Estimated by a model fitted to DFT

formula  method  remark  work of separation [J/m²]
KHgF3 (110) grown on Bi2SiO5 (110)  ML-r2SCAN+rVV10  -  0.58
cubic BN (110) grown on Ba3GeO (010)  ML-r2SCAN+rVV10  -  0.85
Rh (111)/MgWO4 (010) interface  ML-r2SCAN+rVV10  this method failed a lab check: a work of adhesion's change between two substrates  0.86
Cu3Au (111)/TiSi-terminated Ti5Si3 (10−11) interface  ML-r2SCAN+rVV10  this method has passed no lab check, and failed one on pairs that react  3.15
YGa2 (11-20) grown on AlF3 (0001)  ML-r2SCAN+rVV10  this method failed a lab check: work of separation  0.98
TiRe (110) grown on NdCd (110)  ML-r2SCAN+rVV10  -  3.2
P63/mmc Er(0001) on P63/mcm Y5Si3(10-10)  ML-r2SCAN+rVV10  -  2.56
YZn (111) grown on TaB2 (10-11)  ML-r2SCAN+rVV10  -  2.9
Nb3B4 (101) grown on Au (100)  ML-r2SCAN+rVV10  -  3.33
Ru (0001) grown on hexagonal CdS (11-20)  ML-r2SCAN+rVV10  this method failed a lab check: work of separation  1.99
Co2MnSn (111) grown on CrO2 (100)  ML-r2SCAN+rVV10  -  2.8
Fd-3m PrPt2(110) on Pnma YScO3(001)  ML-r2SCAN+rVV10  this method failed a lab check: work of separation  1.95